Rough figures, taken from calculations and perturbed at random

approximate HSE06 run on wurtzite GaN (P63mc), substitutional Cd on the Ga sublattice next to a Mn_Ga substitution finished: complex binding energy, Cd_Ga(-1) + Mn_Ga(+1) → Cd_Ga–Mn_Ga(0) = 0.93 eV
approximate HSE06 run on silicon, single Si vacancy immediately neighbouring one Al atom in place of a host Si atom finished: binding energy (positive if they attract) (Al_Si(-1) + v_Si(+1) → Al_Si–v_Si(0)) = 1.58 eV
approximate r2SCAN run on 4H-SiC, Na interstitial in charge state +1 finished: rate-limiting migration barrier (within the (0 0 1) plane) = 2.51 eV
approximate HSE06 run on monoclinic HfO2, In_Hf-V_O pair finished: -1/-2 thermodynamic level (from VBM) = 5.24 eV